Formula; Symmetry; Method; Total (electronic + ionic) dielectric constant
MgH4C4O6; C2/c; ML-r²SCAN; 4.39
tetragonal bismuth mercury aluminum selenide BiHg2AlSe4; I-42m, no. 121; ML-r2SCAN and r2SCAN+rVV10; 23.4